At the ML-r2SCAN level, Ni4Zn3 in I4/mmm shows a wavelength of the reflectance dip of 408 nm.
At the ML-r2SCAN level, orthorhombic Y3S2Al9 in Immm shows a wavelength of the reflectance dip of 513 nm.
At the ML-r2SCAN level, monoclinic CrReB in C2/m shows a wavelength of the reflectance dip of 463 nm.
At the ML-r2SCAN level, tetragonal Ni3ScCa2P4 in P-4m2 shows a wavelength of the reflectance dip of 598 nm.
At the ML-r2SCAN level, monoclinic Ca4MgSbAu8 in C2 shows a wavelength of the reflectance dip of 572 nm.
According to ML-r2SCAN, tetragonal Cu2SrNAs in P4/nmm has a wavelength of the reflectance dip of 565 nm.
According to ML-r²SCAN+rVV10, tetragonal Bi2Cr2Sr2P in I4/mmm has a wavelength of the reflectance dip of 529 nm.
At the ML-r2SCAN level, tetragonal Mg4Ni3PdSr2 in P-4m2 shows a wavelength of the reflectance dip of 503 nm.
At the ML-r²SCAN+rVV10 level, tetragonal Lu2PSe in P4/mmm shows a wavelength of the reflectance dip of 612 nm.
According to ML-r2SCAN, Sr3PNb2O9 in P-3m1 has a wavelength of the reflectance dip of 580 nm.
According to ML-r2SCAN, hexagonal PtRe2MoC2 in P-6m2 has a wavelength of the reflectance dip of 510 nm.
At the ML-r2SCAN level, monoclinic Bi2ZnLa6 in Pm shows a wavelength of the reflectance dip of 473 nm.
According to ML-r2SCAN, Cr2Fe2NiPd2Pt6 in P4/mmm has a wavelength of the reflectance dip of 535 nm.
At the ML-r2SCAN level, orthorhombic CoSn6 in Cmcm shows a wavelength of the reflectance dip of 519 nm.
At the ML-r²SCAN+rVV10 level, Mg3Ru2 in I4/mmm shows a wavelength of the reflectance dip of 533 nm.
According to ML-r2SCAN, Y2MgIrGe in Imm2 has a wavelength of the reflectance dip of 500 nm.